VK₃O₃S (P2₁/m, No. 11)
functional: ML-r2SCAN shifted to the HSE06 gap
birefringence at 589 nm: 0.163

Ge₁₈H₂₆F₁₂HgN₂P₂S₂ (P1̄, No. 2)
functional: ML-r2SCAN+rVV10 shifted to the HSE06 gap
birefringence at 589 nm: 0.187

Gd2Si4CN6 (P21/c)
functional: ML-r2SCAN shifted to the HSE06 gap
birefringence at 589 nm: 0.036

Al₅C₃N (P4₁, No. 76)
functional: ML-r2SCAN shifted to the HSE06 gap
birefringence at 589 nm: 0.072

ordered Ba₀.₈Sr₀.₂S (R3̄m, No. 166)
functional: ML-r2SCAN+rVV10 shifted to the HSE06 gap
birefringence at 589 nm: 0.0033

Cu₇Ca₄BaP₇ClO₂₄ (P2₁/c, No. 14)
functional: ML-r2SCAN shifted to the HSE06 gap
birefringence at 589 nm: 0.057

AlYSe₃ (Ama2, No. 40)
functional: ML-r2SCAN+rVV10 shifted to the HSE06 gap
birefringence at 589 nm: 0.149

C₁₀H₈At₂CdI₂N₂ (P2₁/c, No. 14)
functional: ML-r2SCAN+rVV10 shifted to the HSE06 gap
birefringence at 589 nm: 0.27

ordered PbTe₀.₅S₀.₅ (R3̄m, No. 166)
functional: ML-r2SCAN shifted to the HSE06 gap + spin-orbit coupling
birefringence at 589 nm: 0.176

C₁₂H₁₆Cl₂MnTa₂O₃ (P1̄, No. 2)
functional: ML-r2SCAN+rVV10 shifted to the HSE06 gap
birefringence at 589 nm: 0.121

PuZr₂N₄ (Pbam, No. 55)
functional: ML-r2SCAN shifted to the HSE06 gap
birefringence at 589 nm: 0.46

Co3(InO3)(AsO4) (Cm)
functional: ML-r2SCAN+U shifted to the HSE06 gap
birefringence at 589 nm: 0.045